{"compound": "Y₃Ag₈Pd (213̄0)", "space_group": "P3̄", "method": "ML-DFT (r2SCAN)", "mean in-plane tensile surface stress [N/m]": 0.84}
{"compound": "GdH₂ (gadolinium dihydride)", "space_group": "Fm3̄m", "system": "(110) surface plane", "method": "ML-DFT (r2SCAN)", "mean in-plane tensile surface stress [N/m]": 0.60}
{"compound": "LiBa₂InGe₂ (101)", "space_group": "Pnma", "method": "ML-DFT (r2SCAN)", "mean in-plane tensile surface stress [N/m]": 0.46}
{"compound": "Zr₆Bi₂As (101̄0)", "space_group": "P6̄2m", "method": "ML-DFT (r2SCAN)", "mean in-plane tensile surface stress [N/m]": 1.34}
{"compound": "Y₂Si₃Bi₄Pd₆ (110)", "space_group": "P4₂nm", "method": "ML-r2SCAN+rVV10", "mean in-plane tensile surface stress [N/m]": 1.29}
{"compound": "Bi₄NiAu (101)", "space_group": "P4/mmm", "method": "ML-DFT (r2SCAN)", "mean in-plane tensile surface stress [N/m]": 0.68}
{"compound": "Rh2In9", "space_group": "P21/c", "system": "(111) surface", "method": "ML-DFT (r2SCAN)", "mean in-plane tensile surface stress [N/m]": 1.06}
{"compound": "CrVO₄ (chromium vanadate)", "space_group": "Pnma", "system": "(010) surface plane", "method": "ML-r2SCAN+U", "mean in-plane tensile surface stress [N/m]": -0.47}
{"compound": "RaTiO₂S (110)", "space_group": "P4mm", "method": "ML-DFT (r2SCAN)", "mean in-plane tensile surface stress [N/m]": 0.15}
{"compound": "La₂CrN₃ (103)", "space_group": "Immm", "method": "ML-DFT (r2SCAN)", "mean in-plane tensile surface stress [N/m]": 1.07}
{"compound": "ErFePd (110)", "space_group": "F4̄3m", "method": "ML-DFT (r2SCAN)", "mean in-plane tensile surface stress [N/m]": 1.20}
{"compound": "KMg₅Pt₂ (100)", "space_group": "Immm", "method": "ML-DFT (r2SCAN)", "mean in-plane tensile surface stress [N/m]": 0.49}
{"compound": "LaZn (111)", "space_group": "Pm3̄m", "method": "ML-DFT (r2SCAN)", "mean in-plane tensile surface stress [N/m]": 1.03}
{"compound": "PbAl₂O₄ (lead aluminate)", "space_group": "I4₁/amd", "system": "(001) surface plane", "method": "ML-r2SCAN+U", "mean in-plane tensile surface stress [N/m]": 0.32}
{"compound": "NPt", "space_group": "Pm-3m", "system": "(110) surface", "method": "ML-DFT (r2SCAN)", "mean in-plane tensile surface stress [N/m]": 2.15}
{"compound": "Mn₃V₃Fe₁₃Ni₉Rh₄ (001)", "space_group": "C2/m", "method": "ML-DFT (r2SCAN)", "mean in-plane tensile surface stress [N/m]": 1.71}
{"compound": "HfIn₂Sb₂CO₁₂ (331̄)", "space_group": "Cc", "method": "ML-DFT (r2SCAN)", "mean in-plane tensile surface stress [N/m]": 0.81}
{"compound": "Pd₇InAs₂Te₂ (110)", "space_group": "I4/mmm", "method": "ML-DFT (r2SCAN)", "mean in-plane tensile surface stress [N/m]": 0.62}
{"compound": "In", "space_group": "P63/mmc", "system": "(10-13) surface", "method": "ML-DFT (r2SCAN)", "mean in-plane tensile surface stress [N/m]": 0.71}
{"compound": "Ca2NH", "space_group": "R-3m", "system": "(0001) surface", "method": "ML-DFT (r2SCAN)", "mean in-plane tensile surface stress [N/m]": 0.03}
{"compound": "TiIr3Zr7", "space_group": "R-3c", "system": "(0001) surface", "method": "ML-DFT (r2SCAN)", "mean in-plane tensile surface stress [N/m]": 1.81}
{"compound": "Sc₂NbN₃ (210)", "space_group": "Pnma", "method": "ML-DFT (r2SCAN)", "mean in-plane tensile surface stress [N/m]": 3.32}
{"compound": "BaFe₄BO₇ (100)", "space_group": "P2₁", "method": "ML-r2SCAN+U", "mean in-plane tensile surface stress [N/m]": -0.17}
{"compound": "YPt₂As₂ (112)", "space_group": "P4/nmm", "method": "ML-DFT (r2SCAN)", "mean in-plane tensile surface stress [N/m]": 2.46}
{"compound": "Mg₂Ti₃Al (111)", "space_group": "Cmmm", "method": "ML-DFT (r2SCAN)", "mean in-plane tensile surface stress [N/m]": 1.08}
{"compound": "ThNiBi (100)", "space_group": "F4̄3m", "method": "ML-DFT (r2SCAN)", "mean in-plane tensile surface stress [N/m]": 0.07}
{"compound": "RuAsTe (211̄)", "space_group": "P2₁/c", "method": "ML-DFT (r2SCAN)", "mean in-plane tensile surface stress [N/m]": 0.34}
{"compound": "GdAlO₄ (010)", "space_group": "Cmcm", "method": "ML-DFT (r2SCAN)", "mean in-plane tensile surface stress [N/m]": 0.74}
{"compound": "HfTi7O16", "space_group": "Immm", "system": "(011) surface", "method": "ML-DFT (r2SCAN)", "mean in-plane tensile surface stress [N/m]": 0.42}
{"compound": "PdAl", "space_group": "Pm-3m", "system": "(100) surface", "method": "ML-DFT (r2SCAN)", "mean in-plane tensile surface stress [N/m]": 1.83}
{"compound": "Sr₂TmIrO₆ (101̄1)", "space_group": "R3̄", "method": "ML-DFT (r2SCAN)", "mean in-plane tensile surface stress [N/m]": 0.09}
{"compound": "MnTe (manganese telluride)", "space_group": "P4/nmm", "system": "(001) surface plane", "method": "ML-r2SCAN+rVV10", "mean in-plane tensile surface stress [N/m]": 0.04}